Estimated by a model fitted to DFT

bixbyite In2O3 (Ia-3), Cl on O's site next to interstitial Co
functional: ML-HSE06
pair binding energy for Cl_O¹⁺ + Coᵢ¹⁺ -> (Cl_O–Coᵢ)²⁺ (energy released on pairing): -0.44 eV

B1 MgO, Ti_Mg-Cuᵢ complex
functional: ML-estimated HSE06
pair binding energy for Ti_Mg⁰ + Cuᵢ¹⁻ -> (Ti_Mg–Cuᵢ)¹⁻ (energy released on pairing): 0.73 eV

monoclinic Ga₂O₃, Ba_Ga-N_O complex
functional: ML-predicted HSE06
remark: shallow levels aren't counted
triple donor level (2+/3+) above Ev: 1.34 eV

monoclinic HfZrO₄ (Pc, no. 7), Sr_Zr-Kᵢ complex, alloy with ordered site occupancy
functional: ML-estimated HSE06
pair binding energy for Fermi energy at the conduction band edge (energy released on pairing): 0.23 eV

zinc-blende SiGe, Sn_Si-V_Si complex, alloy with ordered site occupancy
functional: ML-estimated HSE06
pair binding energy for Sn_Si⁰ + V_Si⁰ -> (Sn_Si–V_Si)⁰ (energy released on pairing): 0.28 eV

cubic diamond (C), P_C-Coᵢ complex
functional: ML-predicted HSE06
pair binding energy for P_C¹⁺ + Coᵢ¹⁺ -> (P_C–Coᵢ)²⁺ (energy released on pairing): -1.5 eV

Si-I, Ti_Si-Kᵢ complex
functional: ML-predicted HSE06
pair binding energy for Fermi energy at mid-gap (energy released on pairing): 0.21 eV

CaF2 (Fm-3m), interstitial H next to interstitial K
functional: estimated HSE06
pair binding energy for neutral pair from neutral constituents (energy released on pairing): 4.39 eV